Surrogate-model predictions for materials that may not exist (not calculations)

crystal; space group; theory; result
orthorhombic CrAl6Mn2Si5O23; #66; ML-r²SCAN+U; average electron effective mass 19.8 m_e
trigonal In2YN3; #156; ML-PBEsol; enthalpy of formation -0.53 eV per atom